Estimates for ideal, clean interfaces

| Crystal | Method | Remark | Work of separation [J/m2] |
|---|---|---|---|
| Pt(111) on a RuO2(101) substrate | estimated r²SCAN+rVV10 | this method has passed no lab check, and failed one on pairs that react | 1.89 |